Machine-learning estimates, not calculations

## Pd13Te3(100)/PdS(001) interface
ML-estimated r2SCAN+rVV10 results
remark: this method failed a lab check: work of separation
work of separation: 2.26 J/m2

## CuSe2(010)/cubic TaN(100) interface
ML-estimated r2SCAN+rVV10 results
work of separation: 1.64 J/m2

## t-HfO2(100)/BeF2(10-10) interface
ML-estimated r2SCAN+rVV10 results
work of separation: 1.57 J/m2

## ZrSi2(010)/zinc-blende BN(111)A interface
ML-estimated r2SCAN+rVV10 results
remark: this method failed a lab check: work of separation
work of separation: 3.35 J/m2

## RbCl(100)/Ca4As2O(001) interface
ML-estimated r2SCAN+rVV10 results
work of separation: 0.7 J/m2

## LaFeO3(100)/AlAs(100) interface
ML-estimated r2SCAN+rVV10 results
work of separation: 1.18 J/m2

## Ir3Si(110)/BiF3(101) interface
ML-estimated r2SCAN+rVV10 results
remark: this method failed a lab check: work of separation
work of separation: 1.16 J/m2

## Ag(111) on top of B-ended YB2(0001)
ML-estimated r2SCAN+rVV10 results
remark: this method has passed no lab check, and failed one on pairs that react
work of separation: 3.05 J/m2

## SnSe2(0001)/Sc2Si2O7(110) interface
ML-estimated r2SCAN+rVV10 results
work of separation: 0.32 J/m2

## Pm-3m PdCu3(100) on Pnma Ni2Ge(101)
ML-estimated r2SCAN+rVV10 results
work of separation: 3.37 J/m2

## YMg(100)/V2B3(010) interface
ML-estimated r2SCAN+rVV10 results
work of separation: 2.73 J/m2

## NbO(100)/SrO(100) interface
ML-estimated r2SCAN+rVV10 results
remark: this method failed a lab check: work of separation
work of separation: 1.01 J/m2

## Ag2MoO4(110)/LaTaO4(100) interface
ML-estimated r2SCAN+rVV10 results
work of separation: 0.97 J/m2

## SrRuO3(100)/GaAs(100) interface
ML-estimated r2SCAN+rVV10 results
remark: this method failed a lab check: work of separation
work of separation: 1.78 J/m2

## Zn(0001) on top of TiSi(210)
ML-estimated r2SCAN+rVV10 results
remark: this method has passed no lab check, and failed one on pairs that react
work of separation: 1.91 J/m2

## V3Si(110)/Cr3C(010) interface
ML-estimated r2SCAN+rVV10 results
work of separation: 5.89 J/m2

## hexagonal Co(0001)/Na2O(110) interface
ML-estimated r2SCAN+rVV10 results
remark: this method failed a lab check: work of separation
work of separation: 1.2 J/m2

## Pm-3m LuPd(110) on Pnma SrCaSi(001)
ML-estimated r2SCAN+rVV10 results
remark: this method failed a lab check: work of separation
work of separation: 1.4 J/m2

## Pt(111) on top of NbN(001)
ML-estimated r2SCAN+rVV10 results
remark: this method has passed no lab check, and failed one on pairs that react
work of separation: 3.5 J/m2

## MgPd(111)/NbSe2(0001) interface
ML-estimated r2SCAN+rVV10 results
work of separation: 1.49 J/m2

## NiAs(10-10)/KI(100) interface
ML-estimated r2SCAN+rVV10 results
remark: this method failed a lab check: work of separation
work of separation: 0.26 J/m2

## VTc(111)/Ba2ZrS4(001) interface
ML-estimated r2SCAN+rVV10 results
remark: this method failed a lab check: work of separation
work of separation: 1.74 J/m2

## Pm-3m TmIn3(100) on Fm-3m Ir(111)
ML-estimated r2SCAN+rVV10 results
work of separation: 3.85 J/m2

## Os(0001) on CaMoO4(001) (scheelite structure)
ML-estimated r2SCAN+rVV10 results
remark: this method failed a lab check: a work of adhesion's change between two substrates
work of separation: 0.95 J/m2